Surrogate-model predictions

[ML-estimated DFT-HSE06] 4H-SiC in P63mc, complex formed by titanium substituting for silicon and potassium in an interstitial position (Ti_Si–K_i): binding energy (positive if they attract) (Fermi level at mid-gap) = 0.39 eV
[ML-DFT-HSE06] monoclinic HfO2 in P21/c, Na on Hf's site next to interstitial H (remark: shallow levels aren't counted): transition level below conduction band (0/-2) = 4.29 eV